Surrogate-model predictions

When C49 hafnium digermanide (010) grown on monoclinic tantalum pentoxide (110) is calculated with estimated r2SCAN+rVV10 (remark: this method failed a lab check: work of separation), the ideal work of separation is 1.67 J m-2. When CaCu5-type ThIr5(11-21) grown on rhombohedral cadmium cyanamide (01-12) is calculated with estimated r2SCAN+rVV10 (remark: this method failed a lab check: work of separation), the ideal work of separation is 1.61 J m-2. We ran estimated r2SCAN+rVV10 on tetragonal titanium trialuminide (101) grown on orthorhombic Nb3B4(101) and found that its ideal work of separation is 4.27 J m-2. When L12 trinickel silicide (110) grown on cubic lutetium monosulfide (100) is calculated with estimated r2SCAN+rVV10, the ideal work of separation is 2.73 J m-2. When tetragonal copper indium sulfide (110) grown on rhombohedral potassium lutetium sulfide (10-14) is calculated with estimated r2SCAN+rVV10, the ideal work of separation is 0.65 J m-2. When Fm-3m Ac(100) on Pm-3m SrTiO3(100) is calculated with estimated r2SCAN+rVV10 (remark: this method failed a lab check: work of separation), the ideal work of separation is 2.69 J m-2. We ran estimated r2SCAN+rVV10 on orthorhombic scandium monosilicide (010) grown on orthorhombic germanium selenide (001) (remark: this method failed a lab check: work of separation) and found that its ideal work of separation is 1.42 J m-2. We ran estimated r2SCAN+rVV10 on B1 neodymium antimonide (100) grown on polar orthorhombic zirconia(100) (remark: this method failed a lab check: work of separation) and found that its ideal work of separation is 1.09 J m-2. We ran estimated r2SCAN+rVV10 on P63/mmc Lu(10-11) on C2/c ZnSiO3(110) (remark: this method failed a lab check: work of separation) and found that its ideal work of separation is 2.91 J m-2. We ran estimated r2SCAN+rVV10 on orthorhombic Nb3B4(001) grown on hexagonal aluminum nitride (11-20) (remark: this method failed a lab check: work of separation) and found that its ideal work of separation is 2.55 J m-2. We ran estimated r2SCAN+rVV10 on tetragonal NbPd3(101) grown on rhombohedral RbSmO2(0001) (remark: this method failed a lab check: work of separation) and found that its ideal work of separation is 0.68 J m-2. We ran estimated r2SCAN+rVV10 on hexagonal tungsten mononitride (10-10) grown on cubic BaMoO3(111) and found that its ideal work of separation is 3.08 J m-2. When Pm-3n W(111) on Fm-3m Co(100) is calculated with estimated r2SCAN+rVV10, the ideal work of separation is 5.02 J m-2. We ran estimated r2SCAN+rVV10 on lanthanum(111) bonded to lanthanum oxyorthosilicate (100) (X1 oxyorthosilicate type) (remark: this method failed a lab check: a work of adhesion's change between two substrates) and found that its ideal work of separation is 1.28 J m-2. When tetragonal V3B2(110) grown on cubic strontium fluoride (110) is calculated with estimated r2SCAN+rVV10 (remark: this method failed a lab check: work of separation), the ideal work of separation is 1.21 J m-2. When Fm-3m YH2(111) on Pnma CaSc2O4(001) is calculated with estimated r2SCAN+rVV10 (remark: this method failed a lab check: work of separation), the ideal work of separation is 1.16 J m-2. When orthorhombic antimony selenide (100) grown on B1 lithium fluoride (100) is calculated with estimated r2SCAN+rVV10, the ideal work of separation is 0.2 J m-2. We ran estimated r2SCAN+rVV10 on cubic lithium telluride (110) grown on cubic gallium arsenide (110) and found that its ideal work of separation is 0.38 J m-2. We ran estimated r2SCAN+rVV10 on tetragonal Nb5Ge3(211) grown on body-centered cubic sodium(110) and found that its ideal work of separation is 1.22 J m-2. We ran estimated r2SCAN+rVV10 on orthorhombic scandium monogermanide (001) grown on full-Heusler Co2MnSn(111) and found that its ideal work of separation is 3.53 J m-2. We ran estimated r2SCAN+rVV10 on titanium disilicide (021) (Cmcm) grown on rhombohedral RbTmS2(10-14) (remark: this method failed a lab check: work of separation) and found that its ideal work of separation is 0.74 J m-2. When face-centered cubic aluminum(110) grown on orthorhombic platinum silicide (100) is calculated with estimated r2SCAN+rVV10, the ideal work of separation is 2.67 J m-2. We ran estimated r2SCAN+rVV10 on cubic TiIr3(100) grown on tetragonal TiGa3(101) and found that its ideal work of separation is 4.78 J m-2. We ran estimated r2SCAN+rVV10 on monoclinic Co2Al9(101) grown on cubic tantalum nitride (100) and found that its ideal work of separation is 2.44 J m-2. When cubic TaIr3(100) grown on cubic cesium lead bromide (110) is calculated with estimated r2SCAN+rVV10 (remark: this method failed a lab check: work of separation), the ideal work of separation is 1.18 J m-2. When orthorhombic Y4C5(110) grown on scheelite-type SrZnF4(112) is calculated with estimated r2SCAN+rVV10 (remark: this method failed a lab check: work of separation), the ideal work of separation is 1.68 J m-2. We ran estimated r2SCAN+rVV10 on hafnium(0001) bonded to Li-terminated lithium aluminate (101) (γ-LiAlO2 type) (remark: this method failed a lab check: a work of adhesion's change between two substrates) and found that its ideal work of separation is 1.46 J m-2. When tetragonal diiron boride (211) grown on trigonal germanium dioxide (10-10) is calculated with estimated r2SCAN+rVV10 (remark: this method failed a lab check: work of separation), the ideal work of separation is 2.65 J m-2. When body-centered cubic molybdenum(100) grown on Mn5Si3-type pentatitanium trisilicide (10-10) is calculated with estimated r2SCAN+rVV10, the ideal work of separation is 5.03 J m-2. We ran estimated r2SCAN+rVV10 on trigonal platinum diselenide (0001) grown on tin selenide (100) (Pnma) (remark: this method failed a lab check: work of separation) and found that its ideal work of separation is 0.38 J m-2. When tetragonal tin(110) grown on cubic LuMg(110) is calculated with estimated r2SCAN+rVV10, the ideal work of separation is 2.2 J m-2. When tetragonal terbium phosphate (100) grown on chalcopyrite silver gallium telluride (101) is calculated with estimated r2SCAN+rVV10, the ideal work of separation is 0.35 J m-2.